## triclinic Sr2ZnP2RuO11 (P-1)
ML-r2SCAN results
electron polaron binding: 232 meV

## rhombohedral ScZr4S8 (R-3m), V(Sc)^{×} defect, Sc-rich
ML-r2SCAN results
unrelaxed formation energy: 3.9 eV

## monoclinic YSc5Sb6 (C2/m)
ML-r2SCAN+rVV10 results
colour CIELAB (L*): 72

## SrNi4Mg (Cmmm)
ML-r2SCAN results
resistivity times mean free path: 16 ×10⁻¹⁶ Ω m²

## La2Rh3IrRu4 (P-4m2)
ML-r2SCAN results
elastic constant (C12): 155 GPa

## ScHf3Zn4 (Pmmm)
ML-r2SCAN results
elastic constant (C66): 83 GPa

## monoclinic TiLuGa (C2/m)
ML-r2SCAN results
plasmonic quality −ε1/ε2 at 633 nm: 0.0

## tetragonal MgPtGa5 (P4/mmm)
ML-r2SCAN results
mean interband ε2 from 800 to 2500 nm: 61

## monoclinic Pr6MgTc2MoO17 (P21/c), Sc(Tc) defect
ML-r2SCAN+rVV10, against HSE06's band edges results
remark: 4f levels left out
defect's deepest level, from the nearer band edge: 0.7 eV

## tetragonal CaMoO4(112)/trigonal BaMg2P2(0001) heterointerface
ML-r2SCAN+rVV10 with HSE06 band edges results
conduction offset (film less substrate): -0.8 eV

## monoclinic C14H16O8S (P21)
ML-r2SCAN+rVV10 results
density: 1.6 g/cm³

## orthorhombic KMgRhF6 (Imma)
ML-r2SCAN results
hole density of states mass: 11 m_e

## Nb3PoBr4Cl3 (P3m1)
ML-DD-r2SCANH with spin-orbit coupling results
excess of the least direct gap over the band gap by DD-r2SCANH: 0.00 eV

## monoclinic Rh2Ga9 (Pc)
ML-r2SCAN results
Poisson ratio: 0.27

## rhombohedral PtO3 (R-3c)
ML-r2SCAN results
interband ε2 (3 eV): 6.4

## rhombohedral MnTe6O13 (R-3)
ML-r2SCAN+U results
predicted gap slope with log volume: 1.1 eV